Q: What does ML-r2SCAN give for a (001)-oriented ZnSnIr$_2$O$_6$ surface (Cmcm)?
A: The IP is 4.36 eV.